Surrogate-model predictions

monoclinic HfO2, nearest-neighbor pair of substitutional Zr on the Hf sublattice and Fe on the Hf site by surrogate HSE06 => neutral-state association energy 0.03 eV